Machine-learning estimates, not calculations

tetragonal zirconium silicate (ZrSiO4) (I41/amd, No. 141), aluminum at the silicon position paired with silver at the silicon position (Al_{Si}–Ag_{Si}) by ML-HSE06 (remark: shallow levels aren't counted) -> transition level above valence band (+1/0) 0.47 eV